Q: What does ML-r2SCAN on a learned potential's paths give for interstitial oxygen (O_i) diffusion in YZnNpO6 (yttrium zinc neptunium oxide) [P-31c, No. 163] (ion charge: -2, path: the easiest)?
A: The diffusion energy barrier is 1.1 eV.

Q: What does ML-r2SCAN on a learned potential's paths give for Cd migration by the interstitial mechanism in Cd2GeO4 [Pnma] (charge: 2, path: the easiest)?
A: The diffusion energy barrier is 0.4 eV.

Q: What does ML-r2SCAN+rVV10 on a learned potential's paths give for interstitial cadmium (Cd_i) diffusion in CdAlSbTe [Pca21, No. 29] (ion charge: 1, path: the easiest)?
A: The diffusion energy barrier is 0.3 eV.

Task: estimate the ML-r2SCAN on a learned potential's paths result for Pd migration by the interstitial mechanism in PdSb [P63/mmc] (path: the easiest).
Answer: diffusion energy barrier 0.5 eV

Q: What does ML-r2SCAN on a learned potential's paths give for interstitial indium (In_i) diffusion in SmMgIn intermetallic [P-62m, No. 189] (path: the easiest)?
A: The diffusion energy barrier is 0.6 eV.

Task: estimate the ML-r2SCAN on a learned potential's paths result for Rh migration by the interstitial mechanism in ErRh2Si2 [I4/mmm] (path: the easiest).
Answer: diffusion energy barrier 1.3 eV

Q: What does ML-HSE06 on a learned potential's paths give for rubidium vacancy diffusion in RbThSe2F [P21/m, No. 11] (ion charge: 1, path: the easiest)?
A: The diffusion energy barrier is 0.7 eV.

Task: estimate the ML-r2SCAN+rVV10 on a learned potential's paths result for S migration by the interstitial mechanism in Hg2CdS3 [Cc] (path: the easiest).
Answer: diffusion energy barrier 0.3 eV

Q: What does ML-r2SCAN+rVV10 on a learned potential's paths give for interstitial silver (Ag_i) diffusion in AgMg2AlS4 (silver magnesium aluminum sulfide) [I-42m, No. 121] (ion charge: 1, path: the easiest)?
A: The diffusion energy barrier is 0.2 eV.

Task: estimate the ML-r2SCAN on a learned potential's paths result for zinc vacancy diffusion in Ta3Zn3C (tantalum zinc carbide) [Fd-3m, No. 227] (path: the easiest).
Answer: diffusion energy barrier 0.8 eV

Q: What does ML-r2SCAN+rVV10 on a learned potential's paths give for selenium vacancy diffusion in Tl2BaSe2 (thallium barium selenide) [R-3m, No. 166] (ion charge: -2, path: the easiest)?
A: The diffusion energy barrier is 1.1 eV.

Task: estimate the ML-r2SCAN on a learned potential's paths result for magnesium vacancy diffusion in MgSe (magnesium selenide) [P63mc, No. 186] (ion charge: 2, path: the easiest).
Answer: diffusion energy barrier 0.7 eV